# Machine-learning estimates

Q: What does ML-r²SCAN give for MgRh6Sb4 in P-6m2?
A: The ωp is 2.88 eV.

Q: What does ML-r²SCAN give for AgAlCe in Pnma?
A: The formation energy per atom is -0.34 eV/atom.

Q: What does ML-r²SCAN give for Rh5Sc6Zn in Cmcm?
A: The estimated E_gap is 0.00 eV.

Task: estimate the ML-r2SCAN+rVV10 result for Be20PoS19 in F-43m.
Answer: isotope-pure κph at room temperature, averaged over directions (BTE, r2SCAN) 50 W/m-K

Task: estimate the ML-r2SCAN, quasi-harmonic to first order result for Ni18Sn11Y6 in Immm.
Answer: αV/3 at room temperature (r2SCAN) 13.4 10⁻⁶/K

Task: estimate the ML-r²SCAN result for Zn3Mn deposited on amorphous silica (remark: a learned potential made the glass).
Answer: work per unit area to separate the interface without relaxation 0.11 J m-2

Task: estimate the ML-HSE06 result for Ba3O6RuY in R-3c.
Answer: electronic dielectric constant 4.33

Task: estimate the ML-r2SCAN+rVV10 result for a (001) slab of MgPu2S6Tl3 in C2/m.
Answer: work function Φ 3.96 eV